Estimated by a model fitted to DFT

formula, space group, system, method, remark, result
monoclinic ZrO2, P21/c, nearest-neighbor pair of the oxygen vacancy and gallium substituting for oxygen, surrogate HSE06, shallow levels aren't counted, transition level for +5/+3 relative to the VBM 2.33 eV
3C-SiC, -, Al at a Si site beside an Al atom occupying a Si site, estimated HSE06, shallow levels aren't counted, -1/-2 charge-state transition energy above the VBM 0.88 eV
sapphire (Al2O3), -, Be_Al-Cr_i pair, ML-HSE06, shallow levels aren't counted, transition level above valence band (+2/+1) 2.28 eV
bulk 2H-WSe2, -, Al_W-Re_W pair, estimated HSE06, shallow levels aren't counted, ε(0/-1) − E_V 0.14 eV
Si2N2O, Cmc21, Al_Si-Zn_Si pair, ML-HSE06, shallow levels aren't counted, thermodynamic -2/-3 level above the valence band 3.18 eV
anatase TiO2, -, V_O-Co_i pair, ML-estimated HSE06, shallow levels aren't counted, transition level above valence band (+4/+3) 2.46 eV
cubic BN, -, S on N's site next to Y on B's site, estimated HSE06, shallow levels aren't counted, 0/-1 ionization level above the VBM 5.71 eV
InGaZnO4, P2/m, "one Lu atom in place of a host Zn atom in the first coordination shell of a single Li atom replacing Zn, an ordered alloy", ML-estimated HSE06, shallow levels aren't counted, (+1/0) level measured from the valence band maximum 0.26 eV
zinc-blende GaAs, -, F_As-Sc_Ga complex, ML-estimated HSE06, shallow levels aren't counted, thermodynamic charge transition level (0/-2) from the valence band 1.25 eV
wurtzite AlN, -, Si at a site normally held by Al next to a single Mn interstitial, estimated HSE06, shallow levels aren't counted, transition level above valence band (+1/0) 4.81 eV
fluorite CaF2, -, Zn_Ca-V_Ca pair, surrogate HSE06, shallow levels aren't counted, (0/-1) level measured from the valence band maximum 1.73 eV
zinc-blende SiGe, -, "complex of a vanadium-for-silicon substitution and a vanadium-for-silicon substitution, modeled as an ordered alloy", ML-hybrid DFT (HSE06), shallow levels aren't counted, trap level Et − Ev (0/−1) 0.71 eV
hexagonal La2O3, -, Al on La's site next to interstitial F, ML-HSE06, shallow levels aren't counted, ε(0/-1) referenced to the valence band edge 1.06 eV
HfZrO4, Pc, "In_Zr substitution paired with La substituting for Hf, an ordered alloy", surrogate HSE06, shallow levels aren't counted, location of ε(+1/0) above the valence band edge 0.58 eV
tetragonal SrTiO3, I4/mcm, Al on Ti's site next to Li on Ti's site, estimated HSE06, shallow levels aren't counted, transition level above valence band (0/-1) 0.59 eV
zinc-blende CdTe, F-43m, nearest-neighbour configuration of the Ga-on-Te substitution and a single Sc atom replacing Cd, ML-HSE06, shallow levels aren't counted, thermodynamic +2/+1 level above the valence band 0.05 eV
zinc-blende GaSb, F-43m, Mo at a Ga site next to a Li interstitial, estimated HSE06, shallow levels aren't counted, transition level above valence band (+2/+1) 0.11 eV
monoclinic HfO2, P21/c, first-neighbour pair formed by Ag occupying one Hf site and Mg occupying one Hf site, estimated HSE06, shallow levels aren't counted, (-1/-2) level measured from the valence band maximum 1.65 eV
bixbyite In2O3, -, Si on O's site next to Zn on In's site, estimated HSE06, shallow levels aren't counted, energy of the +5/+3 transition above the valence band top 1.73 eV
rhombohedral LaAlO3, -, complex of Ga substituting for Al and a single Ti atom replacing La at nearest-neighbour separation, estimated HSE06, shallow levels aren't counted, E(0/-1) − E_VBM 4.55 eV
rutile SnO2, -, nearest-neighbor pair of a Ni interstitial and Nb substituting for Sn, surrogate HSE06, shallow levels aren't counted, (+2/+1) level measured from the valence band maximum 2.05 eV
2H-MoS2, P63/mmc, 1NN complex of one Si atom in place of a host Mo atom with Ga on the Mo sublattice, surrogate HSE06, shallow levels aren't counted, ε(0/-1) referenced to the valence band edge 0.18 eV
α-SnO, -, F at an interstitial site with Lu substituting for Sn as its nearest neighbour, ML-predicted HSE06, shallow levels aren't counted, (0/-1) level measured from the valence band maximum 0.36 eV
2H-WS2, P63/mmc, Ti on the W sublattice in the first coordination shell of O occupying one S site, ML-predicted HSE06, shallow levels aren't counted, 0/-1 level relative to the VBM 0.2 eV